Rough figures, taken from calculations and perturbed at random

When O at an interstitial site and B substituting for C on neighbouring sites in 4H-SiC is calculated with approximate HSE06, the complex binding energy for total charge +1 is 2.75 eV.